Machine-learning estimates for materials that may not exist.

ML-r2SCAN+rVV10 gives Cu2CdSnTeSe3 (Cm) (at 300 K) an off-diagonal contribution to lattice thermal conductivity in percent of 2.